HfTi₂NiSb₄Pt₃ (space group P1) | an ML model of an optimally tuned hybrid with spin-orbit coupling | estimated energy band gap 0.70 eV
chromium(III) arsenite (CrAsO₃) (space group R32) | ML-HSE06 | estimated energy band gap 3.23 eV
Cs6Ni2O5 (space group C2/m) | ML-HSE06 | estimated energy band gap 3.15 eV
Hg5BeZn2S8 (space group P-42m) | ML-G0W0 with spin-orbit coupling | estimated energy band gap 1.43 eV
CaTh₃Fe₃B₂W₄O₂₅ (space group C2/c) | ML-HSE06 | estimated energy band gap 1.95 eV
LaYNb₂O₈ (space group C2) | ML-evGW0 | estimated energy band gap 6.06 eV
TlYO₃ (space group P6₃cm) | ML-HSE06 | estimated energy band gap 2.27 eV
CuMg₂Se₆ (space group Pbca) | ML-HSE06 | estimated energy band gap 0.82 eV
Mg₂SnI₆ (space group C2/m) | ML-HSE06 | estimated energy band gap 3.07 eV
TiZnSb2 (space group Amm2) | ML-HSE06 | estimated energy band gap 0.00 eV
PaSbO₅ (space group Pmma) | ML-HSE06 | estimated energy band gap 3.67 eV
LaSc₂As₃ (space group Immm) | ML-HSE06 | estimated energy band gap 0.00 eV